Machine-learning estimates, not calculations

## cubic diamond (C), vanadium at an interstitial site adjacent to a germanium substitutional
ML-estimated HSE06 results
remark: shallow levels aren't counted
charge-state transition level (-1/0) under the CBM: 0.87 eV

## 4H-SiC, Cl on C's site next to interstitial Cl
ML-HSE06 results
remark: shallow levels aren't counted
ε(+2/+1) measured down from the conduction band edge: 0.87 eV

## monoclinic HfO2, N interstitial in the first coordination shell of Lu at a site normally held by Hf
ML-estimated HSE06 results
remark: shallow levels aren't counted
+2/+1 thermodynamic level below the CBM: 4.44 eV

## bulk hexagonal BN, Ga on N's site next to interstitial K
ML-estimated HSE06 results
remark: shallow levels aren't counted
distance of the 0/-1 level below the conduction band: 2.15 eV

## wurtzite GaN, Fe_Ga-Hf_Ga complex
estimated HSE06 results
remark: shallow levels aren't counted
+1/0 thermodynamic level below the CBM: 1.06 eV

## HfZrO4 (space group Pc), V_Zr-O_i pair, an ordered alloy
ML-predicted HSE06 results
remark: shallow levels aren't counted
distance of the +2/0 level below the conduction band: 4.54 eV